Surrogate-model predictions for possibly hypothetical materials (not simulated directly):

GaCsSiAs2Te (space group Cc, No. 9)
functional: ML-r²SCAN+rVV10
shear modulus: 17.5 GPa

Ti3PdAs2InGe2 (space group I4mm, No. 107)
functional: ML-DFT-r2SCAN
shear modulus: 54 GPa

B3Sb4Pd10Ru3 (space group I-43d, No. 220)
functional: ML-r²SCAN+rVV10
shear modulus: 48.2 GPa

Y2O2Te (space group I4/mmm, No. 139)
functional: ML-r²SCAN+rVV10
shear modulus: 44.3 GPa

intermetallic Mg14MnGa (space group Amm2, No. 38)
functional: ML-DFT-r2SCAN
shear modulus: 22.5 GPa

Y4In5Hg4BBr6 (space group P3m1)
functional: ML-DFT-r2SCAN
shear modulus: 9.6 GPa

lithium zinc scandium sulfide (LiZn2ScS4) (space group P2/c, No. 13)
functional: ML-r²SCAN+rVV10
shear modulus: 31.6 GPa

indium tungsten nitride (In2WN4) (space group P4_122, No. 91)
functional: ML-DFT-r2SCAN
shear modulus: 81 GPa

Ga2CS (space group Pna2_1, No. 33)
functional: ML-DFT-r2SCAN
shear modulus: 72 GPa

BiInS2 (space group P63/mmc)
functional: ML-r²SCAN+rVV10
shear modulus: 17.0 GPa

intermetallic Li3Ba2MnBi3 (space group Imm2, No. 44)
functional: ML-r²SCAN+rVV10
shear modulus: 23.1 GPa

lanthanum silver silicide (La3Ag4Si2) (space group C2/m, No. 12)
functional: ML-DFT-r2SCAN
shear modulus: 30.5 GPa